Estimates, from a fitted model

For each compound: ML-estimated average atomic volume [Å³]; ML-estimated Hill shear modulus [GPa]; ML-estimated polycrystalline Young's modulus [GPa]; ML-estimated formation energy [eV/atom]; ML-estimated compression modulus [gigapascals]
C3 Ni4 W1 is 9.51 101 260 0.02 254
Ge9H8O4 is 15.58 12.2 29.8 -0.47 17.0
Fe2 Li6 S5 is 16.58 23.3 60 -1.24 42.3
Ni5 P2 [P6_3cm, No. 185] is 11.06 61 167 -0.52 195
Cs2 Cu2 S4 Ti1 [P4_2/mcm, No. 132] is 24.5 20.3 51 -1.22 34.0
Ca1 P2 Sn1 is 25.7 19.7 52 -0.64 49.4
Be0.8Ba0.2Br2 is 28.9 7.7 19.6 -1.51 16.2
Cl3 Nd3 O6 Ta1 [P6_3/m, No. 176] is 15.66 53 133 -3.36 107
Rb2Sn(HO)6 is 11.40 18.4 47.1 -1.46 34.7
ErVO3.88S0.12 is 12.33 62 166 -3.11 158
SnGe3 is 25.2 38.9 91 0.02 68
RbSe2Au is 29.3 9.0 23.4 -0.61 18.1
Se2 Te1 Y2 is 30.1 24.6 63 -1.97 47.5
Ce2 Ge5 Mg1 Ni6 is 15.85 53 142 -0.60 118
SCaPb is 26.7 21.2 52 -1.36 43.4
F7 Ge1 K3 is 15.53 14.2 36.0 -2.97 31.1
Br20 Cs3 Hg1 Zr7 is 31.5 9.8 25.5 -1.68 18.0
Al2 Ca10 Cl1 F25 is 13.30 34.1 87 -4.11 78
K1 Nb1 O5 Sn1 is 15.02 47.0 125 -2.43 90
Cs2 Cu5 O6 is 17.21 20.7 55 -1.01 41.6
As4 Cs2 O21 V3 is 15.16 25.0 63 -1.86 36.9
La5ScOs3O16 is 13.05 60 157 -2.77 145
H2CaMnV2O8 is 11.62 32.5 83 -2.30 70
C6 Hg4 I4 N6 S6 Zn1 is 24.4 7.2 18.4 0.06 14.1
Cs1 O3 Sb1 is 18.60 23.4 61 -1.84 47.6
Bi2 Cr2 O9 is 14.39 25.7 65 -1.55 55
CsFeN3C3S3 [P21/c] is 21.3 9.0 23.2 -0.14 16.7
K2 Na4 O5 Zn2 is 15.55 21.8 57 -1.61 51
F2 Na1 P1 is 15.92 12.4 31.5 -2.21 22.8
Br8 Mg7 O18 Ru10 is 15.58 29.2 77 -1.53 60
C4 Cs1 F9 O3 Se1 is 15.07 5.4 13.2 -1.68 10.1
Bi1 Cl2 Cs1 S1 is 32.7 11.0 27.9 -1.29 21.5